Machine-learning estimates, not calculations

* WS2 [P63/mmc], P migration by the interstitial mechanism, bulk 2H, charge +1: ML-estimated HSE06 hybrid DFT migration barrier 1.18 eV
* disilicon dinitride oxide (Si2N2O) [Cmc2_1], He hopping between interstitial positions, orthorhombic, -2 charge state: ML-HSE06 hybrid DFT migration barrier 0.97 eV
* CaF2 [Fm-3m], Hf migration by the vacancy mechanism, fluorite-type, on Ca's site, paired with a vacancy of Ca, charge 0: estimated r2SCAN meta-GGA migration barrier 2.56 eV
* tin monoxide (SnO) [P4/nmm], Ti hopping between interstitial positions, tetragonal, +2 charge state: surrogate r2SCAN meta-GGA migration barrier 1.05 eV